These calculated values have been blurred a little, so none is exact

formula	symmetry	case	method	remark	result
α-alumina	R-3c, #167	C-Hf pair (C_{Al}–Hf_{Al})	approximate HSE06 hybrid DFT	C_Al–Hf_Al(-3) has rearranged away from the named sites; the host may rearrange around C_Al–Hf_Al(-3); the host may rearrange around C_Al(-3)	binding energy (positive if they attract) (C_Al(-3) + Hf_Al(0) → C_Al–Hf_Al(-3)) 2.51 eV
GaN (gallium nitride)	-	Mg-Zn pair (Mg_{Ga}–Zn_{Ga})	approximate HSE06 hybrid DFT	-	binding energy (positive if they attract) (between neutral defects) 0.57 eV